Estimates, from a fitted model

Columns: ML-estimated elastic constant C44 [GPa]; ML-estimated volume per atom V₀ [Å³/atom]; ML-estimated formation energy [eV per atom]; ML-estimated melting point [K]; ML-estimated heat conductivity [W/(m K)]
Rb₂La 2.4 70 0.11 530 12.1
MnAg₂N 38 14.2 0.07 1200 13.0
Yb₃Mg (P6₃/mmc, hexagonal) 20 35 -0.10 940 9.5
Fe1.99Co2.01 130 11.6 -0.15 1800 165
Gd₀.₉₈Tl₀.₀₂ (P6₃/mmc, hexagonal) 22 33 -0.11 1500 6.3
Mg₃Cr₂(GeO₄)₃ 80 10.4 -2.48 2000 4.16
Mn2Co 120 12.1 -0.12 1500 16.6
Nb₀.₇₁W₀.₂₉ 46 17.3 -0.03 2600 66
Ho₅SiIn₂ 44 26 -0.62 1600 1.63
LaTl2F5 14 18.8 -3.02 970 0.88
Br₆Rb₂Zr 8 34 -1.91 1000 0.58
Rb₂SBr₆ 9 32 -0.95 800 0.65
Sm2Hf2O7 (Fd-3m) 90 13.5 -3.84 2600 1.94
Zr0.14Mo0.86 90 16.3 -0.05 2500 71
Ag₂FeO₈SrV₂ 33 13.2 -2.02 1300 1.31
F₂ 1.7 15.2 -0.22 78 2.33
F6KNaSn2 11 17.6 -2.62 650 1.04
H0.8F1.2 2.5 10.4 -1.34 150 2.83
Mg₀.₉Cu₀.₁F₂ 56 10.9 -3.65 1400 5.7
KRbSeO4 11 18.2 -1.64 940 1.17
La1.7Nd0.3C2.946 32 17.1 -0.36 2000 2.65
Fe₆.₄₄CoRu₀.₅₆ (P4/mmm, tetragonal) 120 12.1 -0.01 1600 47.4
C₀.₉₉₇₅S₀.₀₀₂₅ 545 5.7 -0.04 2400 1840
Ti₂.₆Si₁.₄ 100 15.6 -0.75 2400 21.3
NbP₀.₀₉₉₆Ge₀.₈₉₆₄ 100 16.3 -0.55 2000 9.8
SrNi(SiO₃)₂ 59 11.7 -2.87 1800 3.78
Li3O 33 10.3 -1.52 1100 53
Sm₃TaO₇ (Fm3̄m, cubic) 80 14.0 -3.67 2500 1.17
LaSn₁₂ 21 28 -0.21 670 17.0
K₃P₅O₁₄ 20 14.6 -2.50 900 1.85
Zn₀.₈₅₅Mn₀.₀₉₅O 47 11.8 -1.83 1800 8.8
ordered K₀.₅Cs₀.₅Cl 5.3 35 -2.28 920 1.38